crystal  symmetry  system  theory  remark  result
PbZrxSn1−xO3 (x = 0.75)/BaxCa1−xHfO3 (x = 0.5) interface on a (001) KTaO3 substrate  -  -  an ML model of a dielectric-dependent hybrid+SOC  this method failed a lab check  conduction band offset ΔE_c (positive if lower in the first layer) 1.85 eV
tetragonal NbAs(001) deposited on rhombohedral RbIO3(11-20)  -  -  ML-r²SCAN+rVV10  this method failed a lab check  work of separation 3.84 J/m^2
Ca2TiSe4  Pbca  Ca-on-Se antisite, in the growth environment that most promotes this defect  ML-r²SCAN with HSE06 band edges  further charges may be stable  formation energy with the Fermi level at midgap 2.12 eV
Ti2Ir2Zn  P4/mbm  -  ML-r2SCAN meta-GGA  -  enthalpy of formation -0.72 eV atom⁻¹
KNbO2F  P3_121  -  ML-r2SCAN meta-GGA  -  predicted E_g 0.00 eV
Ba4Hf2Zn5Au14  P-4m2  -  ML-r2SCAN meta-GGA  -  plasma energy ħω_p 3.39 eV
Sr3HfO5  P-1  Hf vacancy hopping, ion charge: 2, path: the easiest  ML-HSE06 on a learned potential's paths  -  activation energy for migration 2.89 eV
Cs7AlSn7Ge3Te12S10  P-1  -  ML-r²SCAN+rVV10  -  predicted E_g 1.50 eV